At the ML-r²SCAN+U level, TlFeF<sub>3</sub>(131) surface (space group #65) shows an ionization energy of 4.50 eV.
According to ML-r²SCAN+rVV10, Sc<sub>2</sub>Se<sub>2</sub>S(100) surface (space group #62) has an ionization energy of 6.09 eV.
According to ML-r2SCAN meta-GGA, La<sub>2</sub>SiMoO<sub>8</sub>(101) surface (space group #2) has an ionization energy of 6.84 eV.
At the ML-r2SCAN meta-GGA level, BaCaTiO<sub>4</sub>(010) surface (space group #14) shows an ionization energy of 5.48 eV.
According to ML-r2SCAN meta-GGA, Li<sub>4</sub>Sc<sub>3</sub>InS<sub>8</sub>(11-23) surface (space group #166) has an ionization energy of 5.78 eV.
At the ML-r²SCAN+U+rVV10 level, CaCd<sub>3</sub>O<sub>4</sub>(211) surface (space group #223) shows an ionization energy of 4.93 eV.
According to ML-r2SCAN meta-GGA, Cu<sub>2</sub>Rh<sub>3</sub>CrO<sub>8</sub>(110) surface (space group #17) has an ionization energy of 4.96 eV.
According to ML-r²SCAN+rVV10, antifluorite K<sub>2</sub>Te(111) surface has an ionization energy of 3.73 eV.
According to ML-r²SCAN+rVV10, the (010) surface of As2S3 (space group P21/c) has an ionization energy of 6.00 eV.
At the ML-r2SCAN meta-GGA level, the (0001) surface of DyZnPO (space group R-3m) (remark: 4f levels left out) shows an ionization energy of 4.44 eV.
At the ML-r2SCAN meta-GGA level, InSnF<sub>3</sub>(010) surface (space group #63) shows an ionization energy of 4.84 eV.
At the ML-r2SCAN meta-GGA level, KNbBAsO<sub>6</sub>(100) surface (space group #33) shows an ionization energy of 5.81 eV.
At the ML-r2SCAN meta-GGA level, TlBa<sub>2</sub>SbO<sub>6</sub>(11-20) surface (space group #148) shows an ionization energy of 6.29 eV.
At the ML-r²SCAN+U level, NaCrV<sub>2</sub>O<sub>7</sub>(100) surface (space group #13) shows an ionization energy of 5.19 eV.
According to ML-r2SCAN meta-GGA, BiCuOTe(102) surface (space group #129) has an ionization energy of 3.99 eV.
At the ML-r²SCAN+rVV10 level, Ca<sub>3</sub>MnS<sub>4</sub>(102) surface (space group #4) shows an ionization energy of 4.57 eV.
At the ML-r2SCAN meta-GGA level, Rb<sub>2</sub>BeSe<sub>2</sub>(011) surface (space group #72) shows an ionization energy of 3.64 eV.
At the ML-r2SCAN meta-GGA level, Ca<sub>2</sub>ZnCr<sub>3</sub>F<sub>15</sub>(121) surface (space group #71) shows an ionization energy of 6.35 eV.
According to ML-r2SCAN meta-GGA, KBeB<sub>3</sub>O<sub>6</sub>(910) surface (space group #20) has an ionization energy of 5.80 eV.
According to ML-r²SCAN+rVV10, the (201) surface of ZnGeS3 (space group Cm) has an ionization energy of 6.25 eV.
According to ML-r2SCAN meta-GGA, CsLi<sub>2</sub>As(100) surface (space group #141) has an ionization energy of 2.33 eV.
At the ML-r2SCAN meta-GGA level, SrAgP<sub>3</sub>O<sub>9</sub>(02-1) surface (space group #2) shows an ionization energy of 6.63 eV.
According to ML-r²SCAN+rVV10, the (20-1) surface of Ca4TeS3 (space group P21/m) has an ionization energy of 4.61 eV.
At the ML-r²SCAN+rVV10 level, NaAlSe<sub>2</sub>(001) surface (space group #115) shows an ionization energy of 3.38 eV.
According to ML-r2SCAN meta-GGA, Bi<sub>2</sub>MgO<sub>4</sub>(111) surface (space group #70) has an ionization energy of 4.65 eV.
According to ML-r²SCAN+rVV10, CuPSe<sub>2</sub>(110) surface (space group #14) has an ionization energy of 5.16 eV.
At the ML-r²SCAN+rVV10 level, the (001) surface of KNa2Bi (space group Pmmn) shows an ionization energy of 2.43 eV.
According to ML-r2SCAN meta-GGA, BaGa<sub>2</sub>O<sub>4</sub>(001) surface (space group #4) has an ionization energy of 5.22 eV.
According to ML-r2SCAN meta-GGA, BaZnSi<sub>2</sub>N<sub>4</sub>(110) surface (space group #29) has an ionization energy of 2.83 eV.
At the ML-r2SCAN meta-GGA level, CaB<sub>2</sub>O<sub>4</sub>(001) surface (space group #56) shows an ionization energy of 6.39 eV.
According to ML-r2SCAN meta-GGA, the (010) surface of Sr2PdHfO6 (space group P21/c) has an ionization energy of 5.91 eV.
According to ML-r²SCAN+rVV10, MnCuAl<sub>2</sub>Se<sub>4</sub>(211) surface (space group #121) has an ionization energy of 5.35 eV.